Sn dissolved in Co (hcp) at 400 K by ML-r2SCAN -> free energy of segregation to grain boundaries -0.6 eV
RhO(OH) (rhodium(III) oxide hydroxide) [Pmn21, orthorhombic], neutral H monovacancy (V_H), H-rich by ML-r2SCAN -> formation energy 1.5 eV
ScNiGa2 on top of SiGe(110) by ML-r2SCAN with HSE06 band edges (remark: this method failed a lab check) -> electron barrier 0.5 eV
ZnSnF6(01-12) [R-3]/KPrS2(10-14) [R-3m] by ML-r2SCAN+rVV10 (remark: this method failed a lab check) -> work of separation 0.5 J/m²
amorphous Te83Ga13Zr4 by ML-r2SCAN with HSE06's shift (remark: a learned potential made the glass; this method failed a lab check) -> estimated Tauc gap 0.6 eV
In2Ge2O7 (indium digermanate) [C2/m, monoclinic], (0 0 1) face, from the bulk band edges by ML-r2SCAN -> ionization potential 8.6 eV
(0 0 1)-oriented GePd5Ti surface [P4/mmm, tetragonal] by ML-r2SCAN -> work function 5.0 eV
YSe on top of Si(100), with Er segregated at the interface by ML-r2SCAN with HSE06 band edges (remark: this method failed a lab check; 4f levels left out) -> electron barrier 0.4 eV